# Predictions of a model fitted to DFT for known or invented materials

We ran ML-r²SCAN+rVV10 with HSE06 band edges on Cu<sub>3</sub>Au (111) on Ga<sub>2</sub>O<sub>3</sub> (11−20) (corundum type) and found that its electron injection barrier is 0.84 eV. We ran ML-r²SCAN on amorphous (ZnO)<sub>0.682</sub>(MgO)<sub>0.201</sub>(Sc<sub>2</sub>O<sub>3</sub>)<sub>0.067</sub>(In<sub>2</sub>O<sub>3</sub>)<sub>0.05</sub> (remark: a learned potential made the glass) and found that its static dielectric constant is 13.2. When Ge2SO6 (space group C2/m) is calculated with ML-r²SCAN+rVV10, the compression modulus is 90 GPa. When La<sub>2</sub>O<sub>3</sub> (110) [Ia-3] covered by HoN (100) [Fm-3m] is calculated with ML-r²SCAN+rVV10 with HSE06 band edges (remark: 4f levels left out), the valence band offset E<sub>v</sub>(HoN) − E<sub>v</sub>(La<sub>2</sub>O<sub>3</sub>) is 2.52 eV. When GaN (000-1) covered by PtSn<sub>4</sub> is calculated with ML-r²SCAN, the interfacial energy σ is 1.38 J/m². When Ga<sub>2</sub>AsP (001) [P-4m2] [zincblende (100)] grown on Cu (100) [Fm-3m], fit 2 is calculated with ML-r²SCAN+rVV10 (remark: this method failed a lab check), the interfacial work of separation is 2.02 J/m². When the ZrMo<sub>6</sub>S<sub>8</sub> (101) surface (space group P1) (from the bulk band edges) is calculated with ML-r²SCAN+rVV10, the E<sub>vac</sub> − E<sub>VBM</sub> is 5.22 eV. We ran ML-r²SCAN+rVV10 on Sn (100) on Si-terminated A15-structured Mo<sub>3</sub>Si (110) (remark: this method failed a lab check) and found that its interfacial work of separation is 1.86 J/m².